Estimates for ideal, clean interfaces

| compound | theory | remark | work of separation [J/m²] |
|---|---|---|---|
| Fm-3m ScSb(100) on P21/c As2Se3(010) | ML-estimated r2SCAN+rVV10 | this method failed a lab check: work of separation | 0.53 |